Output of a DFT surrogate for materials that may not exist (not first-principles results):

[ML-r2SCAN+U] NiSO4·H2O (C2/c), at 300 K: isotopically pure lattice thermal conductivity = 3.6 W/(m K)
[ML-DFT-r2SCAN] Sr4HfN4 (P222): mean lattice thermal conductivity with one isotope of each element at 300 K by the Boltzmann equation in r2SCAN = 2.63 W/(m K)
[ML-r2SCAN+rVV10] Cd4PoTe3 (P-43m), temperature: 300: mean lattice thermal conductivity with one isotope of each element at 300 K by the Boltzmann equation in r2SCAN = 2.71 W/(m K)
[ML-DFT-r2SCAN] Bi2MgHfO6 (P21/c), at 300 K: isotopically pure lattice thermal conductivity = 2.01 W/(m K)
[ML-r2SCAN+U] BaMnO3 (P6_3/mmc), at 300 K: isotopically pure lattice thermal conductivity = 8.1 W/(m K)
[ML-r2SCAN+rVV10] Rb5Ce4Tl5F24 (C2/m), at 300 K: isotopically pure lattice thermal conductivity = 0.69 W/(m K)
[ML-DFT-r2SCAN] TiZnGaBO6 (Pnma), at 300 K: isotopically pure lattice thermal conductivity = 4.7 W/(m K)
[ML-DFT-r2SCAN] ScTa3(PO4)6 (R3), at 300 K: isotopically pure lattice thermal conductivity = 1.16 W/(m K)
[ML-DFT-r2SCAN] K3SeF (Pm-3m), at 300 K: isotopically pure lattice thermal conductivity = 1.40 W/(m K)
[ML-DFT-r2SCAN] La2MgSiO6 (R-3): mean lattice thermal conductivity with one isotope of each element at 300 K by the Boltzmann equation in r2SCAN = 4.9 W/(m K)
[ML-DFT-r2SCAN] CaAs2O6 (P-31m), at 300 K: isotopically pure lattice thermal conductivity = 17.3 W/(m K)
[ML-r2SCAN+rVV10] LiZnAlTe3 (Cm): mean lattice thermal conductivity with one isotope of each element at 300 K by the Boltzmann equation in r2SCAN = 8.2 W/(m K)
[ML-DFT-r2SCAN] Cu2GaBS4 (I-4), at 300 K: isotopically pure lattice thermal conductivity = 7.5 W/(m K)
[ML-r2SCAN+rVV10] BaSnGeTe2Se (Fmmm): mean lattice thermal conductivity with one isotope of each element at 300 K by the Boltzmann equation in r2SCAN = 0.60 W/(m K)
[ML-DFT-r2SCAN] Na2CaPaS4 (P2/m), at 300 K: isotopically pure lattice thermal conductivity = 3.4 W/(m K)
[ML-r2SCAN+rVV10] Ag24RuP7Te32 (Cm): mean lattice thermal conductivity with one isotope of each element at 300 K by the Boltzmann equation in r2SCAN = 0.319 W/(m K)